Neural-network predictions for known or invented materials (not first-principles results)

ML-r2SCAN run on InWN3 (C2/m) finished: hole polaron mass = 1.78 m_e
ML-r²SCAN+rVV10 and r²SCAN run on La2Mg2Te5 (P42/nmc) finished: hole polaron mass = 0.81 m_e
ML-r²SCAN+rVV10 and r²SCAN run on monoclinic Rb2Dy2Cd2Hg3Te9 (C2, monoclinic) finished: hole polaron mass = 0.69 m_e
ML-r2SCAN run on SrBi2NiSe5 (P21/c) finished: hole polaron mass = 1.38 m_e
ML-r2SCAN run on orthorhombic BaAuScSe3 (Cmcm, orthorhombic) finished: hole polaron mass = 0.54 m_e
ML-r2SCAN run on tetragonal CsIO4 (cesium periodate) (I4_1/a, tetragonal) finished: hole polaron mass = 18.0 m_e
ML-r²SCAN+rVV10 and r²SCAN run on rhombohedral CdAlAsS (R3m, rhombohedral) finished: hole polaron mass = 0.62 m_e
ML-r2SCAN run on Ra3ZnTa2O9 (P-3m1) finished: hole polaron mass = 5.0 m_e
ML-r²SCAN+rVV10 and r²SCAN run on orthorhombic SrLaCuSe2Pt (Cmcm, orthorhombic) finished: hole polaron mass = 0.91 m_e
ML-r²SCAN+rVV10 and r²SCAN run on Ra2CaN2 (Cmc21) finished: hole polaron mass = 2.60 m_e
ML-r2SCAN run on rhombohedral Y2BiInS6 (R3, rhombohedral) finished: hole polaron mass = 1.66 m_e
ML-r2SCAN run on orthorhombic NdDy2CuSnS7 (Pnma, orthorhombic) finished: hole polaron mass = 1.47 m_e